Estimates, from a fitted model

ML-estimated θ_D [K]
P0.9B0.1 is 354
Al4Au3Lu3 is 251
Er2Si2Zn is 374
AgAlGeS4 (I-4) is 269
Eu2Hf is 142
PdPTe3 is 156
EuFe3Ge2 is 329
PV3 is 546
Cu3Sb7Tm3Zr3 is 252
Cu0.56Pd0.44 is 306
BaGeSc (P6_3mc) is 242
Ga23Lu6 is 253
CuAl0.31Ga0.69O2 is 511
Nb2Cu12P7 is 330
Ti20.4Ru5.67Ni0.03Ge3.9 is 422
RbIr2Se3.84S0.16 is 173
Mn2Nd is 231
Ba5I2O8 is 245
LaSbZr (F-43m) is 223
Y4PdAl12 is 469
Hf4Pd2O is 184
Li3Ni4S4Sr3 is 312
La11Pt4Sn9 is 217
Al2EuNi5 is 345